Output of a DFT surrogate for materials that may not exist

ML-DFT (r2SCAN) run on Ti6Al7Fe3NiPt3 (space group P4/mmm) finished: reflectance (450 nm) = 51.9 %
ML-r2SCAN+U run on Rb3Pb2CoF9 (space group P-3m1) finished: largest spin moment within a sphere = 2.71 μB